Surrogate-model predictions

* Fm-3m TiC(100) on I4/mcm TiSb2(101): ML-r²SCAN+rVV10 work of separation 1.56 J/m²
* Pm-3n V3Sb(100) on I4/mmm In(110): ML-r²SCAN+rVV10 work of separation 2.32 J/m²
* I4/mmm TaNi2(001) on Fm-3m Li2Te(111): ML-r²SCAN+rVV10 (remark: this method failed a lab check: work of separation) work of separation 1.22 J/m²
* Cmcm YGe3(001) on Pm-3m LaSn3(110): ML-r²SCAN+rVV10 work of separation 1.33 J/m²
* P4/nmm ZrSiS(001) on Pbcn Mo2C(101): ML-r²SCAN+rVV10 work of separation 2.02 J/m²
* LaLuO3 (100) covered by ThRh3 (110): ML-r²SCAN+rVV10 (remark: this method failed a lab check: work of separation) work of separation 2.32 J/m²
* calcite-type MgCO3 (10−14)–Au (111) interface: ML-r²SCAN+rVV10 (remark: this method failed a lab check: a work of adhesion's change between two substrates) work of separation 0.45 J/m²
* I4/m Ti4O5(100) on P63/mmc Dy(10-10): ML-r²SCAN+rVV10 work of separation 2.79 J/m²
* NaInS2 (10-11) covered by Bi2O2Se (101): ML-r²SCAN+rVV10 work of separation 0.64 J/m²
* BN (0001) (layered boron nitride type)–TiN (001) interface: ML-r²SCAN+rVV10 (remark: this method failed its lab check) work of separation 0.36 J/m²
* BaNbO3 (100) covered by FeAl3Si2 (001): ML-r²SCAN+rVV10 work of separation 2.48 J/m²
* Ag2BaGeS4 (110) covered by CsS (011): ML-r²SCAN+rVV10 work of separation 0.47 J/m²
* NaCl (110) covered by CuAlSe2 (103): ML-r²SCAN+rVV10 work of separation 0.37 J/m²
* rock salt-type HfC (001)–Ca (111) interface: ML-r²SCAN+rVV10 (remark: this method has passed no lab check, and failed one on pairs that react) work of separation 1.7 J/m²
* I4/mcm BaTe2(100) on Pnma Sn2S3(001): ML-r²SCAN+rVV10 work of separation 0.38 J/m²
* Si-terminated caesium chloride-type RuSi (111)–Be (0001) interface: ML-r²SCAN+rVV10 (remark: this method has passed no lab check, and failed one on pairs that react) work of separation 2.65 J/m²
* Fddd TiSi2(001) on P63/mmc Dy(0001): ML-r²SCAN+rVV10 work of separation 3.02 J/m²
* R-3c LaAlO3(10-14) on Fm-3m Cs2TeCl6(110): ML-r²SCAN+rVV10 work of separation 0.32 J/m²
* KBr (110) covered by Zr5Si3 (10-10): ML-r²SCAN+rVV10 (remark: this method failed a lab check: work of separation) work of separation 0.79 J/m²
* Fm-3m Rb2SnCl6(111) on R-3m BaGeF6(11-20): ML-r²SCAN+rVV10 work of separation 0.33 J/m²
* Sn (100) covered by NdS (100): ML-r²SCAN+rVV10 work of separation 1.17 J/m²
* SrAs (10-10) covered by CuAl (11-2): ML-r²SCAN+rVV10 (remark: this method failed a lab check: work of separation) work of separation 1.79 J/m²
* TiTe2 (0001) covered by CoSi2 (111): ML-r²SCAN+rVV10 work of separation 0.74 J/m²
* YB12 (111) covered by ScGe2 (010): ML-r²SCAN+rVV10 work of separation 3.56 J/m²
* ScSi (010) covered by Gd2BiO2 (103): ML-r²SCAN+rVV10 work of separation 1.54 J/m²
* KHgF3 (110) covered by Nb (110): ML-r²SCAN+rVV10 (remark: this method failed a lab check: work of separation) work of separation 3.7 J/m²
* V3B2 (100) covered by SrHg (100): ML-r²SCAN+rVV10 work of separation 2.27 J/m²
* Be (10-11) covered by LaZn5 (10-10): ML-r²SCAN+rVV10 work of separation 2.43 J/m²
* BaMoO3 (100) covered by Ru2Si (001): ML-r²SCAN+rVV10 work of separation 2.25 J/m²
* Ge2As2Te5 (0001) covered by Ti3SiC2 (0001): ML-r²SCAN+rVV10 (remark: this method failed a lab check: work of separation) work of separation 2.59 J/m²
* cubic SrZrO3 (100) covered by ZrN (100): ML-r²SCAN+rVV10 (remark: this method failed a lab check: work of separation) work of separation 1.62 J/m²
* Ti2GaN (0001) covered by TiGa3 (001): ML-r²SCAN+rVV10 work of separation 4.46 J/m²